ML estimates for materials that may not exist (not simulated directly):

formula  symmetry  system  theory  remark  result
tetragonal Pd$_{9}$TiSc$_{2}$  No. 123  Sc_Ti–Ti_Sc double antisite, charge: 0  ML-r²SCAN  -  energy to exchange two nearby atoms 0.0 eV
crystalline Zr$_{3}$AlC$_{4}$–a-HfO$_{2}$ interface, with 7 O/nm² at the interface  -  -  ML-r²SCAN  a learned potential made the glass  unrelaxed work of separation 2.6 J/m²
monoclinic Mo$_{3}$Lu$_{2}$Se$_{12}$  No. 15  -  ML-r²SCAN  -  bulk modulus 27 GPa
Mg (0001) in contact with Mo$_{2}$N (100) (anti-anatase structure)  -  -  ML-r2SCAN+rVV10  this method failed a lab check  work of separation 2.2 J/m²